Estimated by a model fitted to DFT

## bixbyite Y2O3, interstitial P atom in the -1 charge state
surrogate r2SCAN results
hopping barrier for long-range diffusion: 1.4 eV

## CuAu-I ordered InGaAs2, La at an In site next to a C atom at an interstitial site, an ordered alloy
ML-estimated HSE06 results
remark: shallow levels aren't counted
energy of the +2/0 transition below the conduction band bottom: 0.38 eV

## c-Si, interstitial Co next to interstitial Na
ML-HSE06 results
remark: shallow levels aren't counted
E(+2/+1) − E_VBM: 0.71 eV

## 2H-WS2, O-on-S substitution and the Cu_i defect on neighbouring sites
surrogate HSE06 results
binding energy associated with O_S(0) + Cu_i(+1) → O_S–Cu_i(+1): 0.16 eV

## cubic diamond (C), Cl_i defect next to the Na interstitial
estimated HSE06 results
binding energy, neutral complex from neutral partners: 3.03 eV

## rutile SnO2 (P42/mnm), Zn on the Sn site beside a Lu_Sn substitution
ML-estimated HSE06 results
remark: shallow levels aren't counted
E(+1/0) − E_VBM: 0.39 eV

## monoclinic HfO2, Mn_Hf-V_O pair
ML-predicted HSE06 results
binding energy (positive if they attract) (Mn_Hf(+1) + v_O(+2) → Mn_Hf–v_O(+3)): -0.03 eV

## NiSi (Pnma), Ni-site Hf with an adjacent Ni vacancy, orthorhombic
ML-r2SCAN results
migration barrier: 2.4 eV

## 4H-SiC (P63mc), nearest-neighbour configuration of Zn substituting for C and Ge at a site normally held by C
ML-HSE06 results
remark: shallow levels aren't counted
transition level above valence band (0/-1): 1.47 eV

## InGaZnO4 (P2/m), Li on In's site next to Nb on In's site, an ordered alloy
surrogate HSE06 results
remark: shallow levels aren't counted
thermodynamic +1/0 level above the valence band: 0.47 eV

## α-quartz SiO2, Re_Si-Cu_i complex
ML-predicted HSE06 results
remark: shallow levels aren't counted
thermodynamic 0/-1 level above the valence band: 6.31 eV

## β-Ga2O3, Zn occupying one Ga site paired with the Ag-on-Ga substitution at nearest-neighbour distance
ML-HSE06 results
energy gain upon Ag_Ga(0) + Zn_Ga(0) → Ag_Ga–Zn_Ga(0): 0.53 eV

## tetragonal SrTiO3, first-neighbour pair formed by H at an interstitial site and one Ca atom in place of a host Sr atom
ML-HSE06 results
binding energy of the neutral pair: -0.07 eV

## bixbyite In2O3, As atom occupying an In site next to a H_i interstitial
estimated HSE06 results
remark: shallow levels aren't counted
transition level above valence band (+3/+1): 1.78 eV

## cubic BAs (F-43m), 1NN complex of Nb substituting for B with one Sc atom in place of a host B atom
estimated HSE06 results
binding energy (positive if they attract) (Fermi level at mid-gap): 0.19 eV

## SnO (P4/nmm), W interstitial with charge +6, tetragonal
estimated HSE06 results
diffusion barrier: 1.66 eV

## HfZrO4 (Pc), phosphorus at an oxygen site beside sodium in place of one zirconium atom, an ordered alloy
ML-estimated HSE06 results
remark: shallow levels aren't counted
thermodynamic charge transition level (+4/+2) from the valence band: 1.82 eV

## α-Al2O3, Na_Al-Si_Al complex
ML-HSE06 results
remark: shallow levels aren't counted
thermodynamic charge transition level (+1/0) from the valence band: 0.9 eV

## ZB GaAs, Si atom occupying a Ga site beside Li replacing a Ga atom
estimated HSE06 results
binding energy of the 0 complex: 0.42 eV

## germanium, P at a Ge site next to a Ni atom at an interstitial site
ML-predicted HSE06 results
binding energy of the neutral pair: 0.02 eV

## cubic BN, K_B substitution paired with a C interstitial
estimated HSE06 results
binding energy with the Fermi level at the valence band's top: 1.41 eV

## wurtzite AlN (P63mc), Si_Al substitutional defect and Nb occupying one Al site on neighbouring sites
surrogate HSE06 results
fixed-charge binding energy (q = +3): -1.01 eV

## 2H-MoS2 (P63/mmc), Hf_Mo-Se_S pair
estimated HSE06 results
binding energy (positive if they attract) (Hf_Mo(-1) + Se_S(0) → Hf_Mo–Se_S(-1)): 0.04 eV

## monoclinic ZrO2, Ba on Zr's site next to Nb on Zr's site
ML-predicted HSE06 results
remark: shallow levels aren't counted
transition level above valence band (-2/-3): 4.86 eV